Surrogate-model predictions

Q: What does estimated DFT-HSE06 give for interstitial Be next to interstitial Ni in HfSiO4 (space group I41/amd) (remark: shallow levels aren't counted)?
A: The E(+3/+2) - E$_{VBM}$ is 2.39 eV.